Approximate values from a learned model for known or invented materials (not simulated directly)

With ML-DFT-r2SCAN, we obtain for Fr2RbLuH6 (space group I4/m) a predicted VBM–CBM gap of 3.23 eV.